A neutral Rh vacancy in SrRh6Sn3Bi (space group P-6m2) (Rh-rich) was studied in ML-r2SCAN, where its net magnetic moment change Δμ equals 0.00 μ_B.
Within ML-r2SCAN, Y2VBi4WO8 (space group Amm2) is found to have a ρ_0λ along the best axis of 15.6 ×10⁻¹⁶ Ω m².
Within ML-r2SCAN+rVV10, Zn3Cs2Te4 (space group Ibam) is found to have an E_CB2 − E_CB1 of 0.16 eV.
Within ML-r2SCAN, Pd3CuRh3 (space group Imm2) is found to have a bulk modulus under hydrostatic loading of 210 GPa.
Within ML-r2SCAN, Al2InPt3 (space group P4/mmm) is found to have an interband imaginary permittivity ε″ at 0.5 eV of 41.6.
BiMoO4F (space group C2/m) was studied in ML-r2SCAN shifted to the HSE06 gap, where its birefringence at 589 nm equals 0.055.
Within ML-r2SCAN, NpPbF6 (space group Fm-3m) is found to have a stabilisation energy of the electron polaron of 263 meV.
Within ML-HSE06, Bi2TcRe2Na3O16 (space group Pnma) is found to have a predicted smallest valence-to-conduction band separation at the same k-point of 2.47 eV.